V2S4I datasheet
ML-estimated phonon thermal conductivity (typ.): 5.6 W/(m K)